Output of a DFT surrogate for real and hypothetical materials (not first-principles results).

| compound | symmetry | system | method | remark | result |
|---|---|---|---|---|---|
| AuPd3Mn | C2/c | - | ML-r2SCAN | - | interband imaginary permittivity ε″ at 2 eV 22.0 |
| SnRhZn | F-43m | - | ML-r2SCAN | - | interband imaginary permittivity ε″ at 1.5 eV 9.0 |
| Pmmn RuB2(110) on I4/mmm ZrH2(101), fit 2 | - | - | ML-r2SCAN+rVV10 | - | work function difference (film minus the substrate) 1.54 eV |
| MnGe2F12 | P-421c | - | ML-r2SCAN+U+rVV10 | - | magnon band width 0.56 meV |
| Ni4Mn2Ca | I4/mmm | - | ML-r2SCAN | - | R at λ = 633 nm 56.6 % |
| Mg3Zn2Bi4 | P-6 | - | ML-r2SCAN | - | ρ × λ (best axis) 15.5 ×10⁻¹⁶ Ω m² |
| MgSrTeSe | Cmcm | - | ML-r2SCAN+rVV10 | - | vibrational Helmholtz free energy at 50 K 23.4 meV per atom |
| TlScK3B3O8 | P-1 | O self-interstitial | ML-HSE06 | further charges may be stable | E_c − ε(1+/0) 4.24 eV |